Estimates for ideal, clean interfaces

We ran estimated r2SCAN+rVV10 on the Fe(110)–LaGaO3(100) interface (remark: this method failed a lab check: a work of adhesion's change between two substrates) and found that its reversible work per unit area to separate the interface into two free surfaces is 1.8 J m-2.
When Ge2ON2(110) with a cubic HfO2(110) overlayer is calculated with estimated r2SCAN+rVV10, the work per unit area to separate the interface into two free surfaces is 2.3 J m-2.
We ran estimated r2SCAN+rVV10 on TiSi2(111) [Fddd] with a CoSn(10-10) overlayer and found that its work per unit area to separate the interface into two free surfaces is 2.8 J m-2.
We ran estimated r2SCAN+rVV10 on ZrTe2(0001) with a BaNbO3(100) overlayer and found that its work per unit area to separate the interface into two free surfaces is 1.1 J m-2.